Neural-network predictions for known or invented materials (not first-principles results)

Calculations on Sb₂WO₇ (P2₁/c, monoclinic) with ML-HSE06+D3 yield a predicted bandgap energy of 3.21 eV. Calculations on FeUBaRb₄Br₁₁ (P-31c, trigonal) with ML-HSE yield a predicted bandgap energy of 2.85 eV.